Surrogate-model predictions

estimated r2SCAN+rVV10 run on HoTl(100)/ZrW₂(110) interface finished: interface separation energy = 3.8 J/m^2
estimated r2SCAN+rVV10 run on NbAs(001)/SiTe₂(101̄0) interface finished: interface separation energy = 3 J/m^2
estimated r2SCAN+rVV10 run on CaAl₄O₇(100)/ZnSiO₃(100) interface finished: interface separation energy = 1.6 J/m^2
estimated r2SCAN+rVV10 run on W₂C(101)/fcc Co(110) interface finished: interface separation energy = 5 J/m^2
estimated r2SCAN+rVV10 run on LuVO₄(100)/K₂PtCl₆(111) interface finished: interface separation energy = 0.5 J/m^2
estimated r2SCAN+rVV10 run on Cmcm YGe(010) on Fd-3m Ge(111) (remark: this method failed a lab check: work of separation) finished: interface separation energy = 2 J/m^2
estimated r2SCAN+rVV10 run on hexagonal Co(101̄1)/PtSi(011) interface finished: interface separation energy = 3.3 J/m^2
estimated r2SCAN+rVV10 run on PrMg₂(111)/Cs₂PbCl₆(100) interface (remark: this method failed a lab check: work of separation) finished: interface separation energy = 1 J/m^2
estimated r2SCAN+rVV10 run on Hf(0001)/Rh(110) interface finished: interface separation energy = 6.3 J/m^2
estimated r2SCAN+rVV10 run on In(110)/FeRh(100) interface finished: interface separation energy = 2.8 J/m^2
estimated r2SCAN+rVV10 run on NbIr(100)/Bi₂GeTe₄(0001) interface (remark: this method failed a lab check: work of separation) finished: interface separation energy = 2 J/m^2
estimated r2SCAN+rVV10 run on hexagonal CdS(101̄0)/Th₃N₄(011̄5) interface finished: interface separation energy = 0.8 J/m^2